Estimates for ideal, clean interfaces

ML-estimated r2SCAN+rVV10 run on Pnma Sr2Si(010)/P3_121 GaPO4(0001) interface finished: W_sep = 2.78 J m⁻²
ML-estimated r2SCAN+rVV10 run on P-62m Pd2Si(0001)/Fm-3m PtIn2(110) interface finished: W_sep = 2.39 J m⁻²
ML-estimated r2SCAN+rVV10 run on Nb(110) on a VB(111) substrate (remark: this method has passed no lab check, and failed one on pairs that react) finished: W_sep = 4.73 J m⁻²
ML-estimated r2SCAN+rVV10 run on Pm-3m SrTl(111)/Cmcm Fe3Al2Si4(010) interface finished: W_sep = 1.93 J m⁻²